These calculated values have been blurred a little, so none is exact

approximate r2SCAN run on SiO2 [P3221], interstitial iron diffusion, α-quartz, charge +1, unpaired electrons: 3 finished: activation energy for migration (along [0 0 1]) = 0.24 eV
approximate HSE06 run on Al2O3 [C2/m], In migration by the interstitial mechanism, θ-phase, charge +3 (remark: The r2SCAN search in the smaller supercell gave a path whose top lies 0.5 eV above this path's highest saddle in that same cell; In r2SCAN a form with the displaced host atom further from the guest, or the host further rearranged, lies up to 0.5 eV below the lowest compact form; The r2SCAN search in 100 sites also met a path whose top is at only about 0.8 eV) finished: diffusion barrier (along [0 1 0]) = 0.93 eV